Estimates from a network trained on simulations for materials that may not exist (not first-principles results):

When PtGa$_2$ deposited on 4H-SiC(000-1) is calculated with ML-r2SCAN with HSE06 band edges (remark: this method failed a lab check), the barrier height Φ$_{Bn}$ is 1.40 eV. When PtIn$_2$ deposited on O-terminated diamond(001) is calculated with ML-r2SCAN with HSE06 band edges (remark: this method failed a lab check), the barrier height Φ$_{Bn}$ is 3.28 eV. We ran ML-r2SCAN with HSE06 band edges on Zr$_3$Ir deposited on AlGaSb$_2$(001) (remark: this method failed a lab check) and found that its barrier height Φ$_{Bn}$ is 0.41 eV. We ran ML-r2SCAN with HSE06 band edges on HfSn deposited on diamond(110) (remark: this method failed a lab check) and found that its barrier height Φ$_{Bn}$ is 4.29 eV. When GdSi2 on BeTe(001) is calculated with ML-r2SCAN with HSE06 band edges (remark: this method failed a lab check; 4f levels left out), the barrier height Φ$_{Bn}$ is 1.63 eV. When VPt2 on InGaP2(110) is calculated with ML-r2SCAN with HSE06 band edges (remark: this method failed a lab check), the barrier height Φ$_{Bn}$ is 0.85 eV. When Ni$_2$In$_3$ deposited on β-Ga$_2$O$_3$(001) is calculated with ML-r2SCAN with HSE06 band edges (remark: this method failed a lab check), the barrier height Φ$_{Bn}$ is 0.96 eV. When Lu$_5$Si$_3$ deposited on Si(110), with Sb segregation is calculated with ML-r2SCAN with HSE06 band edges (remark: this method failed a lab check), the barrier height Φ$_{Bn}$ is 0.28 eV. When Mg$_2$La deposited on Si(111) is calculated with ML-r2SCAN with HSE06 band edges (remark: this method failed a lab check), the barrier height Φ$_{Bn}$ is 0.32 eV. When Ru deposited on 4H-SiC(000-1) is calculated with ML-r2SCAN with HSE06 band edges (remark: this method failed a lab check), the barrier height Φ$_{Bn}$ is 1.24 eV. When RhTe$_2$ deposited on GaN(000-1) is calculated with ML-r2SCAN with HSE06 band edges (remark: this method failed a lab check), the barrier height Φ$_{Bn}$ is 2.30 eV. When Pt$_3$Ga deposited on ZnO(000-1) is calculated with ML-r2SCAN with HSE06 band edges (remark: this method failed a lab check), the barrier height Φ$_{Bn}$ is 0.17 eV. We ran ML-r2SCAN with HSE06 band edges on HfN deposited on O-terminated diamond(111) (remark: this method failed a lab check) and found that its barrier height Φ$_{Bn}$ is 3.87 eV. We ran ML-r2SCAN with HSE06 band edges on Zr$_2$Ag deposited on AlP(001) (remark: this method failed a lab check) and found that its barrier height Φ$_{Bn}$ is 0.39 eV. When ScCu deposited on Ga$_2$AsSb(110) is calculated with ML-r2SCAN with HSE06 band edges (remark: this method failed a lab check), the barrier height Φ$_{Bn}$ is -0.05 eV. We ran ML-r2SCAN with HSE06 band edges on TaSn$_2$ deposited on c-BN(001) (remark: this method failed a lab check) and found that its barrier height Φ$_{Bn}$ is 3.03 eV.